ML estimates for possibly hypothetical materials:

ML-DFT (r2SCAN) predicts that rhombohedral BaMgZn4Al2 [No. 166] has a G-modulus of 27.6 GPa.

ML-DFT-PBEsol gives orthorhombic CaS2Sb2 [No. 62] a bulk modulus of 33.8 GPa.

ML-hybrid DFT (HSE06) gives B_Si in trigonal silicon(IV) oxide [No. 154] (remark: further charges may be stable) a (0/-1) acceptor level above the valence band of 1.79 eV.

ML-DFT (r2SCAN) gives Tl2FeO2 [Immm] (remark: without LO-TO splitting) a top zone-centre optical mode of 557 1/cm.

ML-r2SCAN+rVV10 with HSE06 band edges gives Pb_Bi in rhombohedral dibismuth tritelluride [No. 166] (remark: further charges may be stable) a (0/-1) acceptor level above the valence band of 0.00 eV.

ML-r2SCAN on a learned potential's paths gives P migration by the interstitial mechanism in RbKPtP2 [Cmcm] (path: the easiest) an activation energy for migration of 0.72 eV.

ML-r2SCAN on a learned potential's paths predicts that gold vacancy diffusion in tetragonal AuSn4Sb5 [No. 139] (path: the easiest) has an activation energy for migration of 1.03 eV.

ML-hybrid DFT (HSE06) gives the (110) monoclinic Be4S5 surface [No. 15] (from the bulk band edges) a VBM depth below vacuum of 6.78 eV.

ML-r2SCAN with HSE06 band edges predicts that Va_Se in monoclinic In6Se7 [No. 11] (in the growth that favours it most) (remark: further charges may be stable) has a formation energy with the Fermi level at midgap of 1.02 eV.

ML-DFT (r2SCAN) gives the (10-10) hexagonal KW3Te3 surface [No. 176] a work function Φ of 2.95 eV.

ML-r2SCAN+rVV10 with HSE06 band edges predicts that Fe(110) on top of LaPO4(001) has an electron injection barrier of 2.96 eV.

ML-r2SCAN+rVV10 gives orthorhombic Zn4As2WSe6S4 [No. 23] (at 300 K) a kL (no isotope scattering) of 2.56 W/(m K).